Machine-learning estimates, not calculations

Fd-3m YIr2(100) on P4/nmm ZrSiS(001)
functional: ML-r2SCAN+rVV10
work of separation per unit area: 1.88 J m-2

orthorhombic BaI₂(001) with a monoclinic TaSb₂(001) overlayer
functional: ML-r2SCAN+rVV10
remark: this method failed a lab check: work of separation
work of separation per unit area: 0.81 J m-2